Machine-learning estimates, not calculations

With ML-r2SCAN+rVV10, we obtain for SrO (100) on a NaH (100) substrate a separation work of 0.4 J m-2.
Calculations on Pnma PtGe(101) on P6/mmm NdGa2(10-11) with ML-r2SCAN+rVV10 yield a separation work of 2.5 J m-2.
Calculations on Fm-3m Co2MnSi(110) on R-3m KLuS2(10-14) with ML-r2SCAN+rVV10 (remark: this method failed a lab check: work of separation) yield a separation work of 0.9 J m-2.
Calculations on SiO2 (101) (α-cristobalite type) with an Ir (111) overlayer with ML-r2SCAN+rVV10 (remark: this method failed a lab check: a work of adhesion's change between two substrates) yield an ideal work of separation (W_sep) of 0.4 J m-2.